Properties predicted by machine learning for possibly hypothetical materials (not calculations).

| crystal | space group | system | method | remark | result |
|---|---|---|---|---|---|
| Hf | Im-3m | dilute Mg solute | ML-r2SCAN meta-GGA | - | E$_{sol}$ relative to the pure solute element 0.37 eV |
| HfZrSi$_{2}$Sb$_{2}$W$_{3}$(1 0 0) | P-42m | - | ML-r2SCAN meta-GGA | - | work function φ 4.24 eV |
| AgSeO4 | #11 | N substitutional on O | ML-r2SCAN with HSE06 band edges | further charges may be stable | (0/−1) CTL above the VBM 1.71 eV |
| junction between LaGa$_{0.75}$Sc$_{0.25}$O$_{3}$ and CaSnO$_{3}$, pseudomorphic on K$_{0.5}$Ag$_{0.5}$TaO$_{3}$(001) | - | - | an ML model of a dielectric-dependent hybrid + SOC | this method failed a lab check | conduction band offset E$_{c}$(CaSnO$_{3}$) − E$_{c}$(LaGa$_{0.75}$Sc$_{0.25}$O$_{3}$) -2.26 eV |
| Cs$_{2}$Be$_{3}$Se$_{4}$ | P2$_{1}$ | - | ML-r2SCAN meta-GGA | - | r2SCAN-calculated ε$_{inf}$ 4.24 |
| Eu2Ti3ZnO10 | P4/mmm | - | ML-r2SCAN meta-GGA | - | ΔE$_{f}$ -3.11 eV/atom |
| Y(OH)3 | P63/m | Y vacancy | ML-HSE06 hybrid DFT | further charges may be stable | (0/−1) CTL above the VBM 1.31 eV |
| Mn$_{2}$Ni$_{5}$Si | P4/mmm | - | ML-r2SCAN meta-GGA | - | Drude plasma energy ħΩ_p 4.45 eV |
| Cu2CSe3 | P1 | - | ML-r2SCAN+rVV10 | - | ΔE$_{f}$ 0.01 eV/atom |
| Cd$_{2}$SiS$_{4}$ | I-42m | - | ML-r2SCAN meta-GGA | - | K$_{0}$ 34.9 GPa |
| BaNb2O3(SbO4)2 | R-3c | - | ML-HSE06 hybrid DFT | - | estimated band gap 4.16 eV |
| Li$_{7}$Ca$_{5}$Al$_{2}$Si$_{16}$N$_{29}$ | C2/m | - | ML-HSE06, on the structure from r2SCAN | - | electronic contribution to the relative permittivity at the HSE06 level 4.08 |
| cubic AcH$_{2}$(111)/tetragonal Ba$_{2}$SnO$_{4}$(001) stack, fit 2 | - | - | ML-r2SCAN+rVV10 with HSE06 band edges | this method failed a lab check | n-type Schottky barrier 0.43 eV |
| CaSi/AlGaN$_{2}$(10-10) interface | - | - | ML-r2SCAN meta-GGA | - | specific interface energy γ$_{i}$ 0.88 J/m^2 |
| RbErZnSe3 | Cmcm | As on Se's site | an ML model of the study of a defect (r2SCAN+rVV10, against HSE06's band edges, with one trapped carrier's self-interaction removed) | further charges may be stable | defect formation energy (DFE) with E$_{F}$ at the center of the band gap, under defect-favoring growth conditions 0.52 eV |
| Mg$_{3}$HfAu$_{4}$ | I4/mmm | - | ML-r2SCAN meta-GGA | - | K$_{0}$ 107 GPa |